Properties predicted by machine learning for known or invented materials (not calculations):

[ML-r²SCAN+rVV10] sulvanite-type Cu3VSe4 (110) covered by fcc Al (100) (remark: this method failed a lab check): work of separation = 1.0 J/m²
[ML-r²SCAN+rVV10] Cmcm V2B3(010) on Fm-3m HfO2(111) (remark: this method failed a lab check): work of separation = 2.2 J/m²
[ML-r²SCAN+rVV10] cubic SnTe (100) covered by chalcopyrite CuBS2 (110) (remark: this method failed a lab check): work of separation = 0.3 J/m²
[ML-r²SCAN+rVV10] I4/mmm In(110) on P212121 KAs(001) (remark: this method failed a lab check): work of separation = 0.5 J/m²
[ML-r²SCAN+rVV10] Fm-3m SrF2(110) on R-3m Al4C3(0001) (remark: this method failed a lab check): work of separation = 0.6 J/m²
[ML-r²SCAN+rVV10] half-Heusler NbFeSb (110) covered by hexagonal AlB2 (10-11) (remark: this method failed a lab check): work of separation = 2.8 J/m²
[ML-r²SCAN+rVV10] zircon-type GdVO4 (100) covered by rhombohedral RbLaO2 (10-14) (remark: this method failed a lab check): work of separation = 0.7 J/m²
[ML-r²SCAN+rVV10] cubic LiBr (100) covered by MAX-phase Ti2AlN (0001) (remark: this method failed a lab check): work of separation = 0.7 J/m²
[ML-r²SCAN+rVV10] cubic YSb (100) covered by rhombohedral Zr3O (0001) (remark: this method failed a lab check): work of separation = 2.4 J/m²
[ML-r²SCAN+rVV10] orthorhombic ZrGeTe4 (010) covered by C15 NdPt2 (100) (remark: this method failed a lab check): work of separation = 1.6 J/m²
[ML-r²SCAN+rVV10] trigonal SnS2 (0001) covered by tetragonal ZnF2 (110), lattice match 2 (remark: this method failed a lab check): work of separation = 0.3 J/m²
[ML-r²SCAN+rVV10] orthorhombic SrBi2Ta2O9 (100) covered by cubic Ir (111) (remark: this method failed a lab check): work of separation = 1.9 J/m²
[ML-r²SCAN+rVV10] cubic PbS (100) covered by tetragonal PrOCl (001) (remark: this method failed a lab check): work of separation = 0.4 J/m²
[ML-r²SCAN+rVV10] cubic Co2MnGa (100) covered by fcc Ag (100), lattice match 2 (remark: this method failed a lab check): work of separation = 2.8 J/m²
[ML-r²SCAN+rVV10] rock-salt MgO (100) covered by hexagonal Pm (0001), lattice match 2 (remark: this method failed a lab check): work of separation = 0.8 J/m²
[ML-r²SCAN+rVV10] tetragonal PrOCl (001) covered by cubic SrS (100) (remark: this method failed a lab check): work of separation = 0.5 J/m²